Machine-learning estimates, not calculations

When Se diffusing interstitially in polar orthorhombic hafnia (Pca2$_{1}$, no. 29) (q = 0) is calculated with ML-r2SCAN meta-GGA, the migration barrier is 1.16 eV.

When a complex of Ba on the C site and Be on the Si site ($\mathrm{Ba_{C}}$–$\mathrm{Be_{Si}}$) in 4H-silicon carbide (P6$_{3}$mc, no. 186) is calculated with ML-estimated HSE06 hybrid DFT, the binding energy of the complex (energy cost of separating the pair) for neutral pair from neutral constituents is 4.81 eV.